At the ML-HSE06 level, Po4O5 in P42/nmc, no. 137 shows a predicted band gap of 0.00 eV. At the ML-HSE06 level, C18H12N2NiS2 in P21/c, no. 14 shows a predicted band gap of 2.76 eV. According to ML-HSE06 with spin-orbit coupling, barium nitridoborate (Ba3B2N4) in Pm-3m, no. 221 has a predicted band gap of 2.96 eV. At the ML-HSE06 level, Ti5B8N in Cmce shows a predicted band gap of 0.00 eV. According to ML-HSE06, ordered MgGeAs0.5P1.5 in C2, no. 5 has a predicted band gap of 2.02 eV. At the ML-HSE06 level, K5H3Br2 in C2/m, no. 12 shows a predicted band gap of 4.62 eV. At the ML-HSE06 level, BeZn4O5 in P21/c, no. 14 shows a predicted band gap of 3.15 eV. According to ML-HSE06, NpBa3RbO6 in R-3c, no. 167 has a predicted band gap of 3.01 eV.